Surrogate-model predictions

At the ML-HSE06 level, Ti_Si–V_Si pair in charge state +1 in 4H-SiC shows a migration enthalpy of 5.76 eV. At the ML-r2SCAN level, interstitially diffusing Ti carrying total charge +1 in ZrO2 (monoclinic) shows a migration enthalpy of 2.68 eV. According to ML-predicted HSE06, Fe atom at an interstitial site with charge +1 in C [Fd-3m] (diamond-cubic) has a diffusion barrier of 1.29 eV. At the ML-r2SCAN level, H on interstitial sites carrying total charge -1 in rutile TiO2 shows a rate-limiting migration barrier of 0.76 eV.